Surrogate-model predictions

| compound | functional | remark | ideal work of separation (W$_{sep}$) [J/m^2] |
|---|---|---|---|
| Ag(001) coating on TaC(001) | ML-predicted r²SCAN+rVV10 | this method has passed no lab check, and failed one on pairs that react | 1.66 |